Estimates for ideal, clean interfaces

Pd (111) deposited on C (110) (diamond structure) by ML-r2SCAN+rVV10 (remark: this method failed its lab check) -> work of separation 4.06 J/m2
F-43m NiMnSb(110) on Pnma Li3PO4(101) by ML-r2SCAN+rVV10 (remark: this method failed a lab check: work of separation) -> work of separation 0.8 J/m2
bcc W (110) grown on tetragonal NbAs (001) by ML-r2SCAN+rVV10 -> work of separation 4.98 J/m2
hexagonal Pt2Ge (10-10) grown on cubic Mo3Si (100) by ML-r2SCAN+rVV10 -> work of separation 4.85 J/m2
rhombohedral Ni3S2 (10-11) grown on C15 YPt2 (111) by ML-r2SCAN+rVV10 -> work of separation 2.6 J/m2
fcc Co (100) grown on hexagonal CuScO2 (11-20) by ML-r2SCAN+rVV10 (remark: this method failed a lab check: work of separation) -> work of separation 1.43 J/m2
P42/mnm MgF2(100) on I41/amd BaCu2O2(001) by ML-r2SCAN+rVV10 -> work of separation 0.59 J/m2
Fm-3m LaSb(100) on P3121 GeO2(10-11) by ML-r2SCAN+rVV10 (remark: this method failed a lab check: work of separation) -> work of separation 1.68 J/m2